At the ML-r2SCAN+rVV10 level, amorphous Sn71Mo29 oxide (remark: a learned potential made the glass) shows an energy of formation ΔEf of -1.9 eV per atom.
According to ML-r2SCAN meta-GGA, amorphous Ti49Ca30La15W6 (remark: a learned potential made the glass) has an energy of formation ΔEf of 0.3 eV per atom.
According to ML-r2SCAN+rVV10, amorphous Ti61Al20Nb19 oxide (remark: a learned potential made the glass) has an energy of formation ΔEf of -3.2 eV per atom.
At the ML-r2SCAN+rVV10 level, amorphous Si59P33Fe8 oxide (remark: a learned potential made the glass) shows an energy of formation ΔEf of -2.7 eV per atom.